Rough figures, taken from calculations and perturbed at random.

For a complex of F at an interstitial site and Li incorporated on the Ga sublattice in hexagonal GaN (remark: Li_Ga–F_i(+1) can rearrange into a lower defect; Li_Ga–F_i(0) can rearrange into a lower defect; Li_Ga–F_i can rearrange into a lower defect), the (0/+) level's depth below the conduction band minimum expected from approximate DFT-HSE06 is 3.32 eV.
Approximate r²SCAN+rVV10 with HSE06 band edges conduction band discontinuity ΔEc (positive if higher in ScNiSb) for ScNiSb(110) on a ZnSnAs2(110) substrate: about 0.6 eV.
The short answer is that the approximate DFT-HSE06 3D migration barrier for vacancy-assisted diffusion of substitutional Se on S sites in ZnS (F-43m, no. 216, zinc-blende, q=0) (remark: The r2SCAN search in 64 sites also met a path whose top is at only about 2.9 eV; The lowest form's or the saddle's largest moves, in the smaller cell and then in HSE06, add up to over 0.8 Å, so HSE06's value is less sure) is 3.53 eV.
Property: binding energy Eb (positive = bound) for neutral pair from neutral constituents; system: a complex of N at an interstitial site and Cl incorporated on the C sublattice in 4H-SiC (P63mc, no. 186) (remark: N_i can rearrange into a lower defect); approximate DFT-HSE06 value: about 3.0 eV.
Next is a complex of N incorporated on the O sublattice and C incorporated on the Al sublattice in alpha-Al2O3 (R-3c, no. 167) (remark: C_Al–N_O(-4) has rearranged away from the named sites; C_Al–N_O(-4) may not be converged; the host may rearrange around C_Al–N_O(-4); the host may rearrange around C_Al(-3)), where approximate DFT-r2SCAN puts the binding energy Eb (positive = bound) for (C(Al)-N(O))⁴⁻ from C(Al)³⁻ + N(O)⁻ at about -0.60 eV.
According to approximate DFT-r2SCAN, the 3D migration barrier for vacancy-assisted diffusion of substitutional Ge on Zr sites in ZrN (Fm-3m, no. 225, rock-salt) equals about 2.9 eV.
The approximate DFT-HSE06 functional places the dopant energy at the interface relative to that in bulk In0.25Ga0.75As for sulfur occupying the arsenic site at the boundary between the In0.25Ga0.75As layer and the underlying GaAs(001) (1.56×10¹⁴ per cm²) at about 0.0 eV.
Approximate DFT-r2SCAN | a complex of H at an interstitial site and Ta incorporated on the Hf sublattice in ordered Hf0.5Zr0.5O2 (Pc, no. 7, an ordered alloy) | (-/0) level relative to the valence band maximum | 4.07 eV
The approximate DFT-r2SCAN result for the 3D migration barrier of vacancy-assisted diffusion of substitutional Ag on Zr sites in ZrN (Fm-3m, no. 225, rock-salt) is about 3.51 eV.
For the substitutional impurity energy on the arsenic site in the bulk region of In0.25Ga0.75As, referenced to the principal interface site for antimony occupying the arsenic site at the boundary between the In0.25Ga0.75As layer and the underlying GaAs(001) (1.56×10¹⁴ per cm²), the approximate DFT-HSE06 value is about -0.02 eV.
